Estimates, from a fitted model

Columns: ML-estimated energy gap [electronvolts]; ML-estimated bulk modulus K [GPa]; ML-estimated thermal conductivity [W/(m K)]; ML-estimated average atomic volume [Å³]
CaTa2Hf2O11 (Cm) is 4.7 157 2.3 12.62
NaInSn0.75Ge2.25Se8 is 2.0 24.8 0.63 27.5
Ag0.018Cu1.782S (Fm-3m, no. 225) is 2.2 82 1.8 15.36
Hf5Cs2O13 (I4mm, no. 107) is 4.9 113 2.9 15.52
Bi1.3Sb0.7Te2O is 0.42 45.8 0.74 27.2
Ho3Mg0.125Sr0.375SiS7 is 2.7 73 1.0 21.1
Sr2Si3O8 is 6.7 95 2.6 13.69
In3Tl3Te3P4 is 0.73 35.2 1.0 27.4